Estimated by a model fitted to DFT

- Nb₃Se₄(101̄0) [P6₃/m] on a Sr₃SnO(100) [Pm3̄m] substrate: ML-estimated r2SCAN+rVV10 work of separation 1.32 J/m²